Machine-learning estimates (not first-principles results):

* hexagonal VZrSm [#194]: ML-r²SCAN g(EF) 0.86 per eV per atom
* monoclinic Sc6SN5 [#12]: ML-r²SCAN C12 92 GPa
* Heusler TiFe2Si: ML-r2SCAN shifted to the HSE06 gap refractive index at 589 nm 5.26
* Ir(111) in contact with BaF2(111) (fluorite structure): ML-r2SCAN+rVV10 interfacial distance 2.28 Å
* rhombohedral Al3GaHf2 [#166]: ML-r²SCAN ε2 at 633 nm 32.1
* orthorhombic Al2PdSr [#63]: ML-r²SCAN unscreened Drude plasma frequency ħω_p 4.41 eV
* orthorhombic Cu7Co6Lu7La5Sb7 [#66]: ML-r²SCAN spin polarization ratio at the Fermi level -4 %
* orthorhombic Al8Ca3 [#71]: ML-r²SCAN imaginary part of the interband dielectric function at 2 eV 26.0
* CaZr6C2 [P-3m1]: ML-r²SCAN average volume per atom 20.8 Å³ per atom
* monoclinic MgCu2SiTeSe3 [#8], Al replacing Mg: ML-r2SCAN with HSE06 band edges (remark: further charges may be stable) (1+/0) defect level below the bottom of the conduction band 0.18 eV
* tetragonal Ni9CuCd9ZnO4 [#123]: ML-r²SCAN volume-normalized absorption cross section of a small nanosphere in water (400–700 nm) 18.1 μm²/μm³
* rhombohedral AgRbF2 [#166]: ML-r²SCAN bandgap (r2SCAN, SOC not included) 2.64 eV
* monoclinic Pd3Sn8NiCu4Sc4 [#12]: ML-r²SCAN C13 76 GPa
* tetragonal BeMgSi2P4 [#82]: ML-r²SCAN modulus of hydrostatic compression 86 GPa
* trigonal Ta2Sr4O9 [#165]: ML-DD-r2SCANH with spin-orbit coupling DD-r²SCANH direct–fundamental gap difference Eg,dir − Eg 0.028 eV
* tetragonal CdKBr3 [#119]: ML-r2SCAN+U+rVV10 shifted to the HSE06 gap Δn (long-wavelength limit) 0.0213
* CsTa(PO4)2 [P-3]: ML-r²SCAN cohesive energy including spin-orbit coupling 5.84 eV per atom
* monoclinic ZrLa2O5 [#12]: ML-r²SCAN predicted smallest direct band-gap energy Eg,dir 4.13 eV
* tetragonal AlCu4Sc [#129]: ML-r²SCAN shear sound velocity 2.77 km s⁻¹
* tetragonal Au4Ba2La [#139]: ML-r²SCAN imaginary part of the interband dielectric function at 1.25 eV 16.9
* orthorhombic V4Y3EuO16 [#21]: ML-r2SCAN shifted to the HSE06 gap direct-transition absorption onset at α = 10 × 10⁴ cm⁻¹ 4.66 eV
* orthorhombic Au3In8Ba3 [#71]: ML-r²SCAN opaque-surface solar absorptance α_sol 37.2 %
* cubic chromium(II,III) oxide (Cr3O4) [#203]: ML-r2SCAN+U largest magnetic moment from the spin density integrated over an atomic sphere 2.87 μ_B
* cubic SbNiRuPd [#216]: ML-r²SCAN spin polarization ratio at the Fermi level -30 %